Estimates from a network trained on simulations for possibly hypothetical materials.

TaZrB2 (Pmn21), (101) surface; ML-r²SCAN; work function φ: 3.57 eV
Cu4SnP10 (R3m); ML-r²SCAN; hole effective mass mp*: 0.59 m_0
KScP2Se7 (P-1); ML-r2SCAN+rVV10 (remark: without LO-TO splitting); top zone-centre optical mode: 489 cm^-1
β-Al0.25In0.25Ga1.5O3/β-Al1.25In0.5Ga0.25O3 heterojunction (substrate: β-AlIn0.5Ga0.5O3(001)); an ML model of a dielectric-dependent hybrid with spin–orbit coupling (remark: this method failed a lab check); valence band step from β-Al1.25In0.5Ga0.25O3 to β-Al0.25In0.25Ga1.5O3: 0.20 eV
chalcocyanite (CuSO4); ML-HSE; high-frequency dielectric constant: 3.07
IrB4 (Immm); ML-r²SCAN; bulk modulus B0: 276 GPa
Rb4HfTe4 (I-42m); ML-HSE; predicted energy gap: 3.10 eV
Li2YSbTe4 (P2/m); ML-r2SCAN+rVV10; hole effective mass mp*: 0.43 m_0
Mn2PtAl (Pnma), single Pt ↔ Mn site swap, charge: 0; ML-r²SCAN; total energy change on exchanging the positions of two nearby atoms: 0.84 eV
Mg2SiSnP4 (P3121), Ga at the Si position; ML-r2SCAN with HSE06 band edges (remark: further charges may be stable); (-1/0) level relative to the valence band maximum: 0.21 eV
Pd(110)/ML BiOBr contact; ML-r2SCAN+rVV10 with HSE06 band edges (remark: this method failed a lab check); n-SBH: -0.22 eV
AlP0.9375Sb0.0625/Al0.5625Ga0.4375P heterojunction (substrate: GaAs(001)); ML-HSE06 with spin–orbit coupling (remark: this method failed a lab check); conduction band step from AlP0.9375Sb0.0625 to Al0.5625Ga0.4375P: 0.17 eV
Si0.76Al0.13B0.11O0.269N1.074 glass; ML-r2SCAN+rVV10 (remark: a learned potential made the glass); formation energy relative to the pure elements: -1.40 eV per atom
ZrNI (P4/nmm); ML-r2SCAN+rVV10; predicted energy gap: 1.61 eV
amorphous Ge33Ga25Te20In22; ML-r2SCAN+rVV10 (remark: a learned potential made the glass); formation energy relative to the pure elements: -0.03 eV per atom
SnI2 homobilayer; ML-r2SCAN+rVV10 (remark: this method failed a lab check); work of separation: 0.186 J/m^2